# A fitted model's guesses for known or invented materials

With ML-r2SCAN, we obtain for LaZn2Ga5Au2Se10 (C2/m) an estimated least direct gap with spin-orbit coupling of 1.20 eV.

Calculations on Mn$_{2}$Mo$_{6}$W$_{10}$S$_{35}$ (P$\bar{6}$m2) with ML-GW (G0W0 from r²SCAN) yield an estimated least direct gap with spin-orbit coupling of 0.95 eV.

Calculations on CsBeNbSe$_{4}$ (I$\bar{4}$) with ML-GW (G0W0 from r²SCAN) yield an estimated least direct gap with spin-orbit coupling of 2.87 eV.

Calculations on C$_{9}$H$_{13}$NO$_{4}$ (P2$_{1}$) with ML-HSE06 yield an estimated least direct gap with spin-orbit coupling of 5.01 eV.

With ML-r²SCAN+rVV10, we obtain for potassium diiodoaurate (R$\bar{3}$m) an estimated least direct gap with spin-orbit coupling of 3.28 eV.

Calculations on BiRhO$_{3}$ (Pnma) with ML-GW (G0W0 from r²SCAN) yield an estimated least direct gap with spin-orbit coupling of 1.21 eV.

With ML-r²SCAN+rVV10, we obtain for Tl$_{5}$Te$_{2}$Br (I4/mcm) an estimated least direct gap with spin-orbit coupling of 0.40 eV.

Calculations on FrBS$_{2}$ (C2/c) with ML-HSE06 yield an estimated least direct gap with spin-orbit coupling of 3.99 eV.